Learned estimates of DFT results for known or invented materials:

According to ML-r2SCAN+rVV10, KVSe2 (P63/mmc) has a mean lattice thermal conductivity with one isotope of each element at 300 K by the Boltzmann equation in r2SCAN of 4.4 W/(m K).